Properties predicted by machine learning for materials that may not exist.

RbKIn2Cl4 [P2/m] by ML-HSE06 -> estimated E_gap 3.55 eV
TiSi2(010) [Cmcm]/hexagonal CdS(11-20) stack by ML-r²SCAN+rVV10 (remark: this method failed a lab check) -> interface separation energy 1.47 J m⁻²